Machine-learning estimates, not calculations

ZrSiO4 in I41/amd, In migration by the interstitial mechanism, zircon-type, charge +1 by surrogate HSE06 → migration barrier 0.23 eV
wurtzite gallium(III) nitride, diffusion of interstitial Fe, q = 0 by surrogate r2SCAN → migration barrier 0.96 eV
4H-carborundum, diffusion of interstitial Cl, q = +3 by ML-predicted r2SCAN → migration barrier 2.07 eV
orthorhombic disilicon dinitride oxide, diffusion of interstitial Au, q = 0 by estimated HSE06 → migration barrier 0.52 eV